Values estimated by a neural network for known or invented materials (not simulated directly):

Compound & Symmetry & Case & Functional & Remark & Result \\
\hline
Ag(001) in contact with Li-ended LiAlO2(101) & - & - & ML-r²SCAN+rVV10 with HSE06 band edges & - & Ec − EF at the interface 2.90 eV \\
orthorhombic ZnCd2F6 & Cmce & - & ML-DFT (r2SCAN) & - & predicted bandgap energy 3.51 eV \\
Si0.28125Ge0.71875/Si0.03125Ge0.96875 on Si0.5Ge0.5(001) & - & - & ML-HSE06 + SOC & this method failed a lab check & VBO (Si0.28125Ge0.71875 relative to Si0.03125Ge0.96875) -0.27 eV \\
RuSb/6H-SiC(0001) contact & - & - & ML-DFT (r2SCAN) & - & interfacial energy γ 1.34 J m⁻² \\
YIn/InGaP2(001) contact & - & - & ML-r²SCAN with HSE06 band edges & this method failed a lab check & Ec − EF at the interface 0.50 eV \\
orthorhombic BaMgS2 & Pmc2_1 & - & ML-DFT (r2SCAN) & without LO-TO splitting & top zone-centre optical mode 375 cm^-1 \\
LaH2 on GaN(10-10) & - & - & ML-r²SCAN with HSE06 band edges & this method failed a lab check & Ec − EF at the interface 0.82 eV \\
Hf3Zn2N & Fd-3m & (110) surface & ML-DFT (r2SCAN) & - & vacuum work function 3.73 eV \\